# Estimates from a network trained on simulations for known or invented materials

| formula | symmetry | functional | optical dielectric constant |
|---|---|---|---|
| RaPdCl<sub>4</sub> (radium palladium chloride) | I4/mcm, #140 | ML-r²SCAN | 3.22 |